Neural-network predictions

Within ML-r2SCAN+U, the (001) surface of Ba15Cu8CdW8O48 in P-4m2 (from the bulk band edges) is found to have an IP of 3.83 eV. hexagonal CaHfRh in P6_3/mmc, no. 194 was studied in ML-HSE, where its predicted VBM–CBM gap equals 0.00 eV. monolayer α-In2Se3 (tetrahedral indium down) supported on rhenium(0001) was studied in ML-r2SCAN+rVV10, where its unrelaxed work of separation W_sep equals 3.04 J/m^2. (Zr,Mo)Ox-inserted amorphous SiO2/HfO2 (inserted cations: 75% Zr, 25% Mo) was studied in ML-r²SCAN (remark: a learned potential made the glass; this method failed a lab check; the HfO2 is largely crystalline), where its Vth shift equals -0.143 V. amorphous germanium-antimony-selenium (30 at.% Ge, 41 at.% Sb and 29 at.% Se) was studied in ML-r2SCAN+rVV10 (remark: a learned potential made the glass), where its Young's modulus equals 33.5 GPa. The Se self-interstitial in tetragonal CuMnRbSe2 in I-4m2, no. 119 was studied in ML-HSE (remark: further charges may be stable), where its ε(+1/0) − Ev equals 0.17 eV. monoclinic Hf8Ni9ScSi16Zr in P2_1/m, no. 11 was studied in ML-r²SCAN, where its E_f equals -0.77 eV/atom. the interface of In0.625Al0.25Ga0.125As with In0.5Al0.3125Ga0.1875As on a (110) GaAs substrate was studied in ML-HSE06+SOC (remark: this method failed a lab check), where its ΔEc (second layer relative to the first layer) equals 0.13 eV. Within ML-r²SCAN, a neutral vacant N site in tetragonal AsN3Th3 in P4_2/mnm, no. 136 (nitrogen-rich environment) is found to have a formation enthalpy of 3.74 eV. Within ML-r2SCAN+rVV10, a (100) slab of tetragonal Ba4O12Ru3Sn in I4mm, no. 107 is found to have a surface energy σ of 1.27 J/m^2. Within ML-r²SCAN, (In,Sn)Ox-inserted amorphous SiO2/HfO2 (inserted cations: 50% In, 50% Sn) (remark: a learned potential made the glass; this method failed a lab check; the HfO2 is largely crystalline) is found to have a Vth shift of -0.083 V. Within ML-HSE, Sc2TiV3(PO4)6 in Pmn21 is found to have a predicted VBM–CBM gap of 1.64 eV. Within an ML model of a dielectric-dependent hybrid+SOC, the interface of lead hafnate with LaGa0.5In0.5O3 on a (001) LaInO3 substrate (remark: this method failed a lab check) is found to have a ΔEv (first layer relative to the second layer) of 0.76 eV. Within ML-r2SCAN+rVV10, orthorhombic CuGaHg2Te4 in Pmn2_1, no. 31 is found to have a bulk modulus B0 of 48.8 GPa. Within ML-r2SCAN+rVV10 with HSE06 band edges, monolayer indium monoselenide supported on titanium diselenide (remark: this method failed a lab check) is found to have a Schottky barrier height for electrons of 1.34 eV. Within ML-r2SCAN+rVV10, lead(111) on top of titanium dioxide (001) (brookite structure) (remark: this method failed a lab check) is found to have a W_sep of 0.46 J/m^2. Within ML-HSE, a Sn substitutional on In in rhombohedral GaInO3 in R-3, no. 148 (remark: further charges may be stable) is found to have an ε(+1/0) − Ev of 3.42 eV. Mn in dilute solid solution in fcc Ni was studied in ML-r²SCAN, where its solution enthalpy referenced to the pure solute element equals -0.43 eV. Within ML-r2SCAN+rVV10 with HSE06 band edges, R-3c AlF3(01-12) on Fm-3m BaS(100) is found to have a ΔEv (film relative to the substrate) of -6.83 eV. a niobium gallium carbide (10-10)/niobium iron antimonide (110) stack was studied in ML-r2SCAN+rVV10 (remark: this method failed a lab check), where its W_sep equals 2.40 J/m^2. O vacancy migration in rhombohedral O2PdZn in R-3m, no. 166 (path: the easiest) was studied in ML-r2SCAN+U on a learned potential's paths, where its diffusion barrier equals 1.92 eV. Within ML-r²SCAN, monoclinic Ag4S6SiSn in Cc, no. 9 is found to have an average linear thermal expansion coefficient at 300 K of 10.4 ×10⁻⁶ K⁻¹. The (11-2) surface of BaTi(AsO4)2 in C2/m was studied in ML-r²SCAN, where its IP equals 7.55 eV. The (111) surface of ZrPt2Zn in Fm-3m was studied in ML-r²SCAN, where its workfunction equals 4.75 eV. The (210) surface of Hf in Pm-3n was studied in ML-r²SCAN, where its workfunction equals 3.74 eV. Within ML-r²SCAN, a-HfO2 with a crystalline Hf3MgN4 overlayer (remark: a learned potential made the glass) is found to have an unrelaxed work of separation of 2.50 J/m^2. Within ML-r²SCAN, rhombohedral FY in R-3m, no. 166 is found to have a bulk modulus B0 of 42.8 GPa. Within ML-RPBE, a (101) slab of orthorhombic Au9InRh2Zr2 in Imm2, no. 44 is found to have a RPBE-calculated carbon adsorption energy ΔE_C* of 3.15 eV. Within ML-r2SCAN with HSE06 band edges, an Ag antisite on the P site in monoclinic AgCaP in P2_1/m, no. 11 (optimal growth conditions for forming the defect) (remark: further charges may be stable) is found to have a formation energy with the Fermi level at midgap of 1.68 eV. Within ML-r2SCAN+U and HSE06, monoclinic CrF5Fe in C2/c, no. 15 is found to have a static dielectric constant κ of 6.39. Within ML-r²SCAN, a neutral Pd vacancy in Pd5V3 in P2/c (Pd-rich) is found to have a formation enthalpy of 1.71 eV. Within ML-HSE, Sc2ZrWO8 in I-4 is found to have an electronic dielectric constant of 4.70.